Compound	Space group	Case	Functional	Remark	Result
KNdS$_2$	R$\bar{3}$m	F on the S site (F$_{S}$)	ML-r²SCAN+rVV10 with HSE06 band edges	further charges may be stable; 4f levels left out	(-/0) level relative to the valence band maximum 3.3 eV
single-layer MoSe$_2$/Hf(0001) interface	-	-	ML-r²SCAN+rVV10	-	unrelaxed work of separation W$_{sep}$ 2.1 J/m2
Ge$_{13}$H$_{12}$BrNO$_3$S	P$\bar{1}$	-	ML-r²SCAN+rVV10	-	electron effective mass 1.3 m_0
Sr$_2$LaTaO$_6$	P2$_1$/c	-	ML-r2SCAN	without LO-TO splitting	maximum zone-center phonon frequency (no LO-TO splitting) 768 cm⁻¹
single-layer WSe$_2$/Au(100) interface	-	-	ML-r²SCAN+rVV10	-	unrelaxed work of separation W$_{sep}$ 0.7 J/m2
V$_2$Pd$_8$Ge	Immm	-	ML-r2SCAN	-	Drude plasma frequency 2.5 eV
amorphous Ni49Si40La11 oxynitride with 33% N	-	-	ML-r2SCAN	a learned potential made the glass	static relative permittivity ε$_r$ 12
Pt8AlGe7	Pm	(001) surface	ML-r2SCAN	-	E$_{vac}$ − E$_F$ 4.7 eV
ZrRh$_3$	Pm$\bar{3}$m	Rh and Zr on each other's sites, charge: 0	ML-r2SCAN	-	close anti-site pair energy 2.7 eV
Li$_7$O$_3$	R$\bar{3}$m	-	ML-r2SCAN	-	Drude plasma frequency 2.6 eV
La$_2$Mg$_6$Ga$_3$	P$\bar{6}$2m	-	ML-r2SCAN	-	incompressibility 47 GPa
amorphous Sb60Hf33Ge7 oxide	-	-	ML-r2SCAN	a learned potential made the glass	static relative permittivity ε$_r$ 15